Estimated by a model fitted to DFT

interface between Al (111) and baddeleyite-structured ZrO2 (001)
functional: surrogate r²SCAN+rVV10
remark: this method failed a lab check: a work of adhesion's change between two substrates
separation work: 1.28 J/m2